compound  symmetry  system  method  remark  result
Mn2 Si1  Fm-3m, #225  -  ML-r2SCANh  -  electronic part of the relative permittivity (εel) 15.3
LaSe(100)/GaF3(0001)  -  -  ML-r2SCAN+rVV10 with HSE06 band edges  this method failed a lab check  n-type Schottky barrier height 0.59 eV
Ba0.9Al0.1O1.05 on GaN  -  -  ML-r2SCAN with hybrid band edges  a learned potential made the glass; this method failed a lab check  electron tunneling barrier 0.92 eV
K2S(111) with a hexagonal GaN(10-10) overlayer  -  -  ML-r2SCAN+rVV10 with HSE06 band edges  -  valence band offset of GaN with respect to K2S 0.14 eV
Pt8 Si1  I4/mmm, #139  -  ML-PBEsol+SOC  -  intrinsic resistivity at 300 K 18.3 μΩ cm
amorphous Sr0.54B0.37Ba0.09O1.185  -  -  ML-r2SCAN+rVV10  a learned potential made the glass  E 50.9 GPa
RuAs2(010) with an InSb(100) overlayer  -  -  ML-r2SCAN+rVV10 with HSE06 band edges  -  valence band offset of InSb with respect to RuAs2 0.71 eV
Si3Ge(210) [diamond structure (310)]/GaF3(01-12)  -  -  ML-r2SCAN+rVV10  this method failed a lab check  work of separation 1.06 J/m2
(151) Cu4 Si2 U1 surface  Cmmm, #65  -  ML-r2SCAN  -  specific surface energy 1.61 J/m2
MgCdTe2  I-42d  temperature: 300  ML-r2SCAN  -  isotropic average of the lattice thermal conductivity tensor at room temperature without isotopic disorder (phonon Boltzmann equation, r2SCAN meta-GGA) 5.1 W/(m·K)
Cr5 Sb4 Ti3  Pm, #6  -  ML-r2SCAN  -  estimated band gap 0.00 eV
Bi1 H1 O6 Se2  Cc, #9  Pb_Bi defect, Δμ at the growth limit of lowest defect ΔHf  ML-r2SCAN+rVV10 with HSE06 band edges  further charges may be stable  formation energy (EF = Eg/2) -0.22 eV
K0.5Na0.5NbO3/K0.5Na0.5Ta0.25Nb0.75O3, (001) orientation, at the in-plane lattice constant of BiScO3  -  -  an ML model of a dielectric-dependent hybrid+SOC  this method failed a lab check  valence band offset of K0.5Na0.5NbO3 with respect to K0.5Na0.5Ta0.25Nb0.75O3 0.08 eV
ordered Ge0.5Si0.5Se2  Aea2, #41  -  ML-HSE06  -  estimated band gap 2.40 eV
Hf(0001)/HgCdO2(100)  -  -  ML-r2SCAN+rVV10 with HSE06 band edges  this method failed a lab check  n-type Schottky barrier height -0.01 eV
ZrNi/ZnS(001) Schottky junction  -  -  ML-r2SCAN  -  interface energy -0.49 J/m2